Surrogate-model predictions

[estimated DFT-HSE06] zinc-blende indium monophosphide in F-43m, no. 216, H-Cu pair (H_i–Cu_i): binding energy (positive if they attract) (between neutral defects) = 0.93 eV
[ML-DFT-HSE06] c-diindium trioxide, Cl-Ti pair (Cl_i–Ti_In): binding energy (positive if they attract) (between neutral defects) = -0.06 eV
[ML-estimated DFT-HSE06] α-SnO in P4/nmm, Si on Sn's site next to Sn on O's site: binding energy (positive if they attract) (Si_Sn(0) + Sn_O(0) → Si_Sn–Sn_O(0)) = 0.94 eV
[ML-estimated DFT-HSE06] w-aluminium nitride, Na-Mg pair (Na_Al–Mg_Al): binding energy (positive if they attract) (Mg_Al(0) + Na_Al(+1) → Mg_Al–Na_Al(+1)) = 0.49 eV
[ML-DFT-HSE06] cubic zinc telluride, Be-Al pair (Be_i–Al_Zn): binding energy (positive if they attract) (Al_Zn(+1) + Be_i(+2) → Al_Zn–Be_i(+3)) = -0.71 eV
[estimated DFT-HSE06] zincite (zinc monoxide), N-Li pair (N_i–Li_Zn): binding energy (positive if they attract) (Li_Zn(-1) + N_i(+2) → Li_Zn–N_i(+1)) = 1.98 eV
[ML-predicted DFT-HSE06] cubic yttrium sesquioxide in Ia-3, no. 206, vacancy-Ag pair (V_Y–Ag_Y): binding energy (positive if they attract) (Ag_Y(-2) + v_Y(-3) → Ag_Y–v_Y(-5)) = -1.37 eV
[ML-DFT-HSE06] indium gallium zinc oxide in P2/m, no. 10, vacancy-As pair (V_Zn–As_Ga), ordered alloy: binding energy (positive if they attract) (As_Ga(+2) + v_Zn(-2) → As_Ga–v_Zn(0)) = 1.71 eV
[ML-estimated DFT-HSE06] ceria (CeO2), Be on Ce's site next to Mn on Ce's site: binding energy (positive if they attract) (Be_Ce(-2) + Mn_Ce(0) → Be_Ce–Mn_Ce(-2)) = 0.46 eV
[ML-estimated DFT-HSE06] c-elemental silicon, Cu-Se pair (Cu_i–Se_Si): binding energy (positive if they attract) (Fermi level at mid-gap) = 0.31 eV
[ML-predicted DFT-HSE06] monoclinic gallium sesquioxide, Li-Nb pair (Li_i–Nb_Ga): binding energy (positive if they attract) (Nb_Ga(0) + Li_i(+1) → Nb_Ga–Li_i(+1)) = 0.1 eV
[estimated DFT-HSE06] zinc-blende GaAs in F-43m, Te on As's site next to Y on Ga's site: binding energy (positive if they attract) (Fermi level at mid-gap) = 0.05 eV
[estimated DFT-HSE06] C in Fd-3m, Ge on C's site next to interstitial K: binding energy (positive if they attract) (Ge_C(0) + K_i(+1) + 2 e⁻ → Ge_C–K_i(-1)) = -0.1 eV
[ML-estimated DFT-HSE06] beta-trisilicon tetranitride in P63/m, no. 176, Li-Fe pair (Li_i–Fe_Si): binding energy (positive if they attract) (Fe_Si(-2) + Li_i(-1) → Fe_Si–Li_i(-3)) = 0.08 eV
[ML-estimated DFT-HSE06] zinc-blende gallium monophosphide, Re-C pair (Re_Ga–C_Ga): binding energy (positive if they attract) (C_Ga(+1) + Re_Ga(+1) → C_Ga–Re_Ga(+2)) = -0.08 eV
[ML-predicted DFT-HSE06] 4H-SiC in P63mc, Cd on Si's site next to Ti on Si's site: binding energy (positive if they attract) (Cd_Si(-2) + Ti_Si(0) → Cd_Si–Ti_Si(-2)) = 0.2 eV